Estimates, from a fitted model

Columns: ML-estimated thermal conductivity [W m⁻¹ K⁻¹]; ML-estimated polycrystalline bulk modulus [gigapascals]; ML-estimated Young's modulus [GPa]; ML-estimated volume per atom [Å³/atom]; ML-estimated enthalpy of formation [eV/at.]
aluminum monosulfide, 11.6 31.9 53 20.9 -1.2
Sn2In2Te5, 0.59 32.0 42 31.7 -0.33
Ti₀.₂₅Zr₀.₂₄₂₅V₀.₀₀₇₅Hf₀.₂₅Sn₀.₂₅O₂, 2.95 181 200 11.44 -3.2
silver gallium sulfide (AgGa₅S₈), 1.92 48.5 61 21.5 -0.8
cesium indium arsenide (Cs₃InAs₂) (P2₁/c, no. 14), 0.61 15.2 18 41.0 -0.57
CsLiSe, 1.00 20.8 31 29.4 -1.4
Ca₃Sb₃Ga (P2₁/c, no. 14), 1.48 41.4 59 29.4 -0.9
MgSc3SnAs5, 5.01 74 110 20.9 -1.0
Tl7.65K1.35CeTe6, 0.420 25.2 32 33.9 -0.59
Cu₀.₇₅Ag₀.₂In₀.₄Al₀.₆S₂, 1.27 77 74 20.1 -0.8
La₃Eu₄Pb₃Se₉F₅, 1.14 55 73 24.4 -2.4
Sr2GeO4 (P21/c), 2.51 85 110 14.99 -2.9
barium cobalt palladium oxide (Ba₂Co₈PdO₁₂), 3.11 124 120 12.24 -1.6
Ge0.14TePb0.86, 1.29 40.1 59 32.4 -0.33
rubidium bismuth telluride (RbBiTe₂), 0.68 27.6 39 38.0 -0.61
zinc calcium oxide (Zn₀.₈₂Ca₀.₁₈O), 6.6 119 100 12.72 -2.1
zirconium hafnium carbide (Zr₀.₃₄Hf₀.₆₆C₀.₈₂), 34.5 209 360 13.75 -1.1
CsLi2I3, 0.58 14.3 19 35.8 -1.6
lithium yttrium bismuth fluoride (LiY₀.₂Bi₀.₈F₄) (I4₁/a, no. 88), 1.13 60 67 12.80 -2.9
Rb₃Bi₂I₆Cl₃, 0.236 13.6 18 40.8 -1.1
lithium tantalum cadmium oxide (Li₂Ta₂CdO₇), 1.88 128 170 11.34 -2.7
Cs₂Rb₀.₅K₀.₅RhF₆, 0.75 36.3 42 19.07 -2.6
aluminum sulfide (Al₄S₅), 5.4 67 90 18.43 -1.2
AlSiSe3, 2.49 38.9 51 23.2 -0.78